ML estimates for known or invented materials (not calculations).

[ML-DFT-r2SCAN] ErRuSn in P4/nmm, #129: heat of formation = -0.6 eV atom⁻¹
[ML-HSE06 + SOC] Si0.53125Ge0.46875/Si0.21875Ge0.78125 on GaAs(110) (remark: this method failed a lab check): valence-band offset (Si₀.₅₃₁₂₅Ge₀.₄₆₈₇₅ minus Si₀.₂₁₈₇₅Ge₀.₇₈₁₂₅) = -0.2 eV
[ML-DFT-r2SCAN] Rb₃Y(BO₃)₂ in Pnnm, #58, (110) face, from the bulk band edges: ionization energy = 3.9 eV
[ML-DFT-r2SCAN] Ca6ScTi3N4 in P42/mmc: electrical resistivity at 300 K = 33 micro-ohm cm
[ML-DFT-r2SCAN] W₁₁Sn₄ in P1̄, #2, (1̄11) face: WF = 4.5 eV
[ML-DFT-HSE06] a-GeSiSbSe (atomic ratio Ge:Si:Sb:Se = 12:34:24:30) (remark: a learned potential made the glass): estimated Eg excluding tail states = 1.6 eV
[ML-r2SCAN+rVV10 with HSE06 band edges] Pm-3m ErMg(100) on Fd-3m C(111) (remark: this method failed a lab check; 4f levels left out): φBn = 4.1 eV
[ML-DFT-r2SCAN] largely disordered CuTi on amorphous HfSiO4 (remark: a learned potential made the glass; this method failed a lab check): EWF = 4.0 eV
[ML-HSE06 on a learned potential's paths] CdBaTe₂ in P4̄m2, #115, interstitial Te diffusion, path: the easiest: migration energy = 0.3 eV
[ML-r2SCAN+rVV10] amorphous B62Co38 oxide (remark: a learned potential made the glass): ΔEf = -2.2 eV atom⁻¹
[ML-DFT-HSE06] Ca2LaSc3HfSi2O14 in C2: optical dielectric constant = 3.5
[ML-r2SCAN+rVV10] a-Al₂₆.₁Pb₁₃K₅.₈O₅₅.₁ (remark: a learned potential made the glass): dens. = 4.9 g cm⁻³